Surrogate-model predictions

| compound | functional | remark | work of separation [J/m²] |
|---|---|---|---|
| hexagonal YB2(10-11)/cubic TiW(100) [bcc (100)] stack | ML-predicted r²SCAN+rVV10 | - | 3.35 |
| tetragonal ZnSnP2(110)/orthorhombic Sb2Se3(101) stack | ML-predicted r²SCAN+rVV10 | - | 0.51 |
| P42/nmc Nb4O5(201) on P-6m2 ZrTe(11-20) | ML-predicted r²SCAN+rVV10 | - | 1.77 |
| tetragonal Zr3Ge(100)/chalcopyrite CaGeN2(001) stack | ML-predicted r²SCAN+rVV10 | this method failed a lab check: work of separation | 3.48 |
| interface between Ti(0001) and NbC(110) | ML-predicted r²SCAN+rVV10 | this method has passed no lab check, and failed one on pairs that react | 5.48 |
| interface between Na(110) and polar orthorhombic hafnia-structured HfO2(100) | ML-predicted r²SCAN+rVV10 | this method failed a lab check: a work of adhesion's change between two substrates | 0.9 |
| Pm-3m TmIn3(111) on P63mc GaN(0001)B | ML-predicted r²SCAN+rVV10 | this method failed a lab check: work of separation | 3.05 |
| NiAs-type RhTe(10-11)/SnSe(100) (Pnma) stack | ML-predicted r²SCAN+rVV10 | this method failed a lab check: work of separation | 0.45 |
| Fm-3m YH2(110) on Fm-3m SnF3(100) | ML-predicted r²SCAN+rVV10 | this method failed a lab check: work of separation | 2.59 |
| interface between Ba(110) and B-ended ZrB2(0001) | ML-predicted r²SCAN+rVV10 | this method has passed no lab check, and failed one on pairs that react | 3.19 |
| 1T-PtTe2(0001)/hexagonal TaB2(0001) stack | ML-predicted r²SCAN+rVV10 | - | 2.05 |
| cubic Rb2O(110)/tetragonal CuGaSe2(110) stack | ML-predicted r²SCAN+rVV10 | - | 1.11 |
| cubic PbTiO3(110)/cubic Si(100) stack | ML-predicted r²SCAN+rVV10 | - | 2.09 |
| Pm-3m MgAg(100) on I4/mmm Gd2BiO2(001) | ML-predicted r²SCAN+rVV10 | - | 1.86 |
| cubic RbBr(100)/SiO2(001) (P4_12_12) stack | ML-predicted r²SCAN+rVV10 | - | 1.19 |
| rock-salt PaAs(100)/hexagonal NbSe2(0001) stack | ML-predicted r²SCAN+rVV10 | - | 1.65 |